{"formula": "a-(TiO2)0.601(Bi2O3)0.217(Ta2O5)0.182", "xc": "ML-r2SCAN+rVV10", "remark": "a learned potential made the glass", "E-modulus [GPa]": 85}
{"formula": "amorphous Ti66Hf34 oxide", "xc": "ML-r2SCAN+rVV10", "remark": "a learned potential made the glass", "E-modulus [GPa]": 132}
{"formula": "a-(SiO2)0.601(ZrO2)0.186(Al2O3)0.093(MgO)0.12", "xc": "ML-r2SCAN+rVV10", "remark": "a learned potential made the glass", "E-modulus [GPa]": 86}
{"formula": "a-H45N28B20C7 (ρ = 1.844 g/cm³)", "xc": "ML-r2SCAN+rVV10", "remark": "a learned potential made the glass", "E-modulus [GPa]": 101}